1. Ca3Ni2N6 (space group No. 139): ML-r²SCAN G 49 GPa
2. La2Pt3Al5 (space group No. 72): ML-r²SCAN G 43.7 GPa
3. Zr6Si (space group No. 57): ML-r²SCAN G 46.9 GPa
4. RbY2Si4Ni2Ru2 (space group No. 6): ML-r²SCAN G 40.7 GPa
5. Ho6GaP2 (space group No. 189): ML-r²SCAN G 43.0 GPa
6. AgGa2S4 (space group No. 111): ML-r²SCAN G 15.9 GPa
7. Lu3Bi2Al3O12 (space group No. 230): ML-r²SCAN G 72 GPa
8. SrMn2O4 (space group No. 57): ML-r²SCAN+rVV10 G 64 GPa
9. Sc4TiN4 (space group No. 87): ML-r²SCAN+rVV10 G 131 GPa
10. Sr2MgSiF2 (space group P63/mmc): ML-r²SCAN+rVV10 G 35.4 GPa
11. Sn3Sb2SeI4 (space group No. 160): ML-r²SCAN+rVV10 G 10.6 GPa
12. Ti3AlC (space group Pm-3m): ML-r²SCAN G 106 GPa